In contrast, As1 Ba2 Sb1 Zn1 has an ML-estimated thermal expansion coefficient α of 10.2 10⁻⁶/K.